Estimates for ideal, clean interfaces

| Crystal | Theory | Remark | Result |
|---|---|---|---|
| Fe2B(001) [I4/mcm] with a Nb5Te4(110) [I4/m] overlayer | surrogate r2SCAN+rVV10 | - | work per unit area to separate the interface into two free surfaces 2 J/m2 |
| Co(0001) on a TaN-terminated TaN(0001) (ε-TaN structure) substrate | surrogate r2SCAN+rVV10 | this method has passed no lab check, and failed one on pairs that react | reversible work per unit area to separate the interface into two free surfaces 2.7 J/m2 |